Rough figures, taken from calculations and perturbed at random

- ZnO (P63mc), Ni migration by the interstitial mechanism, wurtzite, charge +2, unpaired electrons: 2: approximate r²SCAN migration barrier (within the (0 0 1) plane) 0.94 eV
- ordered Hf₀.₅Zr₀.₅O₂ (Pc), Ti_Hf-Sc_Hf pair, alloy with ordered site occupancy: approximate HSE06 binding energy (positive if they attract) (Sc_Hf(0) + Ti_Hf(0) → Sc_Hf–Ti_Hf(0)) 0.09 eV
- MgO (Fm-3m), Na on Mg's site next to interstitial H: approximate HSE06 binding energy (positive if they attract) (Na_Mg(-1) + H_i(+1) → Na_Mg–H_i(0)) 1.33 eV
- SiO2 (P3221), He migration by the interstitial mechanism, α-quartz, charge 0: approximate r²SCAN migration barrier (along [0 0 1]) 0.09 eV
- TiO2 (I41/amd), F migration by the interstitial mechanism, anatase, charge -1: approximate r²SCAN migration barrier (in all three dimensions) 0.06 eV
- tetragonal tin(II) oxide, Al diffusing interstitially, +3 charge state: approximate r²SCAN (remark: The lowest form's or the saddle's largest moves, in the smaller cell and then in HSE06, add up to over 0.8 Å, so HSE06's value is less sure) migration barrier (within the (0 0 1) plane) 1.64 eV
- C-type yttrium sesquioxide, V_Y-Zr_Y pair: approximate HSE06 (remark: the host may rearrange around Zr_Y–v_Y(+2); the host may rearrange around Zr_Y–v_Y(+1)) transition level above valence band (+2/+1) 0.89 eV
- hexagonal gallium mononitride, Liᵢ-Fe_Ga pair: approximate HSE06 transition level above valence band (+1/0) 2.31 eV
- 2H-moly disulfide (P6₃/mmc), V_Mo-W_Mo pair: approximate HSE06 (remark: W_Mo–v_Mo(-3) may not be converged; v_Mo(-3) may not be converged) binding energy (positive if they attract) (W_Mo(0) + v_Mo(-3) → W_Mo–v_Mo(-3)) 0.51 eV
- monoclinic hafnium(IV) oxide (P2₁/c), Lu_Hf-In_Hf pair: approximate HSE06 (remark: the host may rearrange around In_Hf–Lu_Hf(0)) transition level above valence band (0/-2) 1.46 eV
- zircon-type hafnium(IV) silicate, Mo diffusing interstitially, +2 charge state, unpaired electrons: 2: approximate HSE06 migration barrier (along [0 0 1]) 1.33 eV
- 4H-carborundum, interstitial F neighboring substitutional vanadium on the Si site: approximate HSE06 binding energy (positive if they attract) (vanadium_Si(0) + F_i(-1) → vanadium_Si–F_i(-1)) 0.55 eV
- bixbyite diindium trioxide, Be diffusing interstitially, +2 charge state: approximate r²SCAN migration barrier (in all three dimensions) 1.62 eV
- zinc-blende GaP (F-43m), S on P's site next to Zn on Ga's site: approximate HSE06 binding energy (positive if they attract) (Fermi level at mid-gap) 0.28 eV
- zinc blende aluminium arsenide, Be diffusing interstitially, +2 charge state: approximate r²SCAN migration barrier (in all three dimensions) 0.48 eV
- β-gallium sesquioxide (C2/m), Si_Ga-Mg_Ga pair: approximate HSE06 binding energy (positive if they attract) (Mg_Ga(-1) + Si_Ga(+1) → Mg_Ga–Si_Ga(0)) 0.14 eV